Rough figures, taken from calculations and perturbed at random

Q: What does approximate HSE06 give for the H_i defect paired with the N_O substitutional defect at nearest-neighbour distance in polar orthorhombic HfO2?
A: The charge-conserving binding energy for N_O(+1) + H_i(+1) → N_O–H_i(+2) is 0.92 eV.

Task: estimate the approximate HSE06 result for Si in place of one Al atom paired with interstitial H in theta-Al2O3.
Answer: neutral binding energy 3.54 eV

Q: What does approximate HSE06 give for the first-neighbour pair formed by Zn substituting for In and the Ge_In substitutional defect in bixbyite In2O3 [Ia-3]?
A: The pair binding energy (Ge_In(+1) + Zn_In(-1) → Ge_In–Zn_In(0)) is 0.46 eV.

Task: estimate the approximate HSE06 result for a single Ga atom replacing Mg as a nearest neighbour of the Ti-on-Mg substitution in periclase (MgO).
Answer: binding energy (positive if they attract) (Fermi level at mid-gap) -0.17 eV

Task: estimate the approximate HSE06 result for the nearest-neighbour configuration of a single Be atom replacing C and Al substituting for C in cubic diamond (C).
Answer: binding energy in the neutral charge state 5.15 eV

Task: estimate the approximate HSE06 result for the nearest-neighbour pair of one Ta atom in place of a host Hf atom and N substituting for O in HfZrO4 [Pc] (an ordered alloy) (remark: the host may rearrange around N_O–Ta_Hf(+6); N_O–Ta_Hf(+6) may not be converged; the host may rearrange around N_O(+5); N_O(+5) may not be converged).
Answer: binding energy for N_O(+5) + Ta_Hf(+1) → N_O–Ta_Hf(+6) -0.3 eV

Task: estimate the approximate HSE06 result for a nearest-neighbor pair of a Li_i interstitial and Li in place of one Ga atom in β-Ga2O3.
Answer: charge-conserving binding energy for Li_Ga(-1) + Li_i(+1) → Li_Ga–Li_i(0) 1.11 eV

Q: What does approximate DFT-HSE06 give for vanadium (V, which isn't a vacancy) on Si's site next to a vacancy of Si in 4H-SiC [P63mc] (remark: vanadium_Si–v_Si can rearrange into a lower defect; v_Si can rearrange into a lower defect)?
A: The binding energy (vanadium_Si× + V_Si′ -> (vanadium_Si-V_Si)′, energy cost of separating the pair) is 0.84 eV.

Q: What does approximate HSE06 give for Mg at a site normally held by Ga next to Al occupying one Ga site in wurtzite GaN?
A: The pair binding energy at total charge -1 is -0.04 eV.

Q: What does approximate HSE06 give for As occupying one Si site with S on the Si sublattice as its nearest neighbour in diamond cubic Si?
A: The binding energy (positive if they attract) (between neutral defects) is 1.41 eV.

Q: What does approximate HSE06 give for the B_Ge-B_Si pair in zinc-blende SiGe (an ordered alloy) (remark: B_Si(-1) can rearrange into a lower defect)?
A: The complex binding energy with E_F at the valence band's top is -0.69 eV.

Q: What does approximate HSE06 give for a nearest-neighbor pair of a Ge_Al substitution and C at a N site in wurtzite AlN [P63mc]?
A: The complex binding energy, C_N(0) + Ge_Al(+1) → C_N–Ge_Al(+1) is 0.88 eV.

Task: estimate the approximate HSE06 result for the 1NN complex of a single O vacancy with an empty O lattice site in cubic Sc2O3 [Ia-3].
Answer: fixed-charge binding energy for v_O(+1) + v_O(+1) → v_O–v_O(+2) 0.14 eV

Q: What does approximate HSE06 give for the N_Ge-H_i complex in germanium (remark: N_Ge–H_i(-1) may not be converged)?
A: The defect-pair binding energy for N_Ge(0) + H_i(-1) → N_Ge–H_i(-1) is 1.47 eV.

Task: estimate the approximate HSE06 result for the C_N substitutional defect with a single Mg atom replacing Si as its nearest neighbour in β-Si3N4 (remark: C_N–Mg_Si(+3) can rearrange into a lower defect; C_N–Mg_Si can rearrange into a lower defect).
Answer: binding energy (Fermi level at the valence band's top) 1.37 eV

Task: estimate the approximate HSE06 result for an aluminum atom occupying a zinc site next to a V_Te vacancy in ZnTe [F-43m] (remark: the host may rearrange around Al_Zn–v_Te(0); Al_Zn–v_Te can rearrange into a lower defect; v_Te can rearrange into a lower defect).
Answer: charge-neutral pair binding energy 0.63 eV

Task: estimate the approximate HSE06 result for Mg on In's site next to Mg on In's site in ZB InP (remark: the host may rearrange around Mg_In–Mg_In(0)).
Answer: binding energy in the neutral charge state 0.15 eV

Task: estimate the approximate HSE06 result for a Ga_Ge substitution beside gallium in place of one germanium atom in rutile GeO2.
Answer: pair binding energy at total charge -1 0.3 eV

Q: What does approximate HSE06 give for Ge on Si's site next to S on O's site in α-quartz SiO2 [P3221]?
A: The stabilization energy of the pair in Ge_Si(0) + S_O(0) → Ge_Si–S_O(0) is 0.8 eV.

Q: What does approximate HSE06 give for one Y atom in place of a host Zr atom adjacent to the Sr_Zr substitutional defect in monoclinic ZrO2 [P21/c] (remark: the host may rearrange around Sr_Zr–Y_Zr(0); the host may rearrange around Sr_Zr(0))?
A: The neutral binding energy is 1.32 eV.

Task: estimate the approximate HSE06 result for the Sn_Ga-V_As pair in zinc-blende GaAs [F-43m] (remark: Sn_Ga–v_As(-1) can rearrange into a lower defect; Sn_Ga–v_As can rearrange into a lower defect; v_As can rearrange into a lower defect).
Answer: defect-pair binding energy for Sn_Ga(+1) + v_As(-1) + e⁻ → Sn_Ga–v_As(-1) 1.47 eV

Task: estimate the approximate HSE06 result for a nearest-neighbor pair of a vacancy on the O site and S in place of one O atom in wurtzite ZnO.
Answer: charge-neutral pair binding energy -0.06 eV

Task: estimate the approximate HSE06 result for the 1NN complex of N at a site normally held by O with substitutional Mg on the Zn site in crystalline InGaZnO4, with Ga and Zn ordered in rows (remark: Mg_Zn–N_O(+4) has rearranged away from the named sites; Mg_Zn–N_O(+4) may not be converged; N_O(+4) may not be converged).
Answer: charge-conserving binding energy for Mg_Zn(0) + N_O(+4) → Mg_Zn–N_O(+4) -1.14 eV